ML-r2SCAN+rVV10 gives monolayer HfS2 on Ti(0001) a unrelaxed work of separation of 3.2 J/m².

ML-r²SCAN gives Ba4Pt2Au5 (P1) an energy of formation of -0.8 eV/atom.

ML-r2SCAN with hybrid band edges gives the a-Zr<sub>0.7</sub>Nb<sub>0.3</sub>O<sub>1.84</sub>N<sub>0.2</sub>/SiGe<sub>3</sub> interface (remark: a learned potential made the glass; this method failed a lab check) an electron barrier of 1.0 eV.

an ML model of a learned potential predicts that glassy 53.2SiO<sub>2</sub>·17.1Al<sub>2</sub>O<sub>3</sub>·9.5Ta<sub>2</sub>O<sub>5</sub>·20.3TiO<sub>2</sub> has a density of 3.3 g/cm³.

ML-r²SCAN predicts that Mg<sub>2</sub>OSe (Pmmn) has an electronic permittivity of 4.7.

an ML model of a dielectric-dependent hybrid with spin–orbit coupling gives β-AlGaO<sub>3</sub>/β-Al<sub>0.75</sub>In<sub>0.25</sub>GaO<sub>3</sub>, pseudomorphic on β-Al<sub>0.75</sub>Ga<sub>1.25</sub>O<sub>3</sub>(−201) (remark: this method failed a lab check) an electron barrier from the first layer into the second of -0.4 eV.

ML-r²SCAN gives HgCo<sub>5</sub>Y<sub>12</sub> (Immm) an energy of formation of -0.1 eV/atom.

ML-r²SCAN predicts that the (110) facet of ordered K<sub>0.25</sub>Na<sub>0.75</sub>Li<sub>3</sub>SiO<sub>4</sub> (I4/m) (from the bulk band edges) has an ionization energy of 4.7 eV.